Machine-learning estimates, not calculations

[estimated r²SCAN+rVV10] Fm-3m Al(100) on top of R-3c GaF3(11-20) (remark: this method failed a lab check: work of separation): separation work = 1.51 J/m^2
[estimated r²SCAN+rVV10] Cmcm NiB(010) on top of C2/m CuAl(001): separation work = 3.6 J/m^2
[estimated r²SCAN+rVV10] P6/mmm ScB2(11-20) on top of Pmc21 AlGaN2(100) [wurtzite (11-20)] (remark: this method failed a lab check: work of separation): separation work = 3.03 J/m^2
[estimated r²SCAN+rVV10] Fm-3m TbAs(100) on top of Im-3m V(110): separation work = 2.62 J/m^2
[estimated r²SCAN+rVV10] Fm-3m Rh(100) on Pm-3n V3Sb(100): separation work = 5.22 J/m^2
[estimated r²SCAN+rVV10] Au(111) on Ta2B(101) (remark: this method has passed no lab check, and failed one on pairs that react): ideal work of separation (W_sep) = 3.52 J/m^2
[estimated r²SCAN+rVV10] P6/mmm LaZn5(10-10) on top of Cmc21 Ca3Ti2O7(100) (remark: this method failed a lab check: work of separation): separation work = 1.13 J/m^2
[estimated r²SCAN+rVV10] CoAl(110) on Si-ended W5Si3(110) (W5Si3 structure) (remark: this method has passed no lab check, and failed one on pairs that react): ideal work of separation (W_sep) = 3.51 J/m^2
[estimated r²SCAN+rVV10] I4/mmm In(101) on top of Pnma FeB(210): separation work = 1.74 J/m^2
[estimated r²SCAN+rVV10] Fd-3m MgAl2O4(110) on top of R-3m NaHoS2(10-14): separation work = 1.01 J/m^2
[estimated r²SCAN+rVV10] Fm-3m Co2MnSi(111) on top of P6/mmm VB2(10-11): separation work = 3.96 J/m^2
[estimated r²SCAN+rVV10] R3m BaTiO3(11-20) on top of R-3m LaSb5O12(10-14): separation work = 1.3 J/m^2
[estimated r²SCAN+rVV10] R-3m NaTlO2(10-14) on F-43m BeS(100): separation work = 1.67 J/m^2
[estimated r²SCAN+rVV10] Pnma YCrO3(110) on top of P2/c InTaO4(010): separation work = 1.74 J/m^2
[estimated r²SCAN+rVV10] P-3m1 ZrTe2(0001) on top of Pmmn Cu3Sn(100): separation work = 0.57 J/m^2
[estimated r²SCAN+rVV10] P63/mmc Sm(0001) on top of Fm-3m PrN(100) (remark: this method failed a lab check: work of separation): separation work = 1.8 J/m^2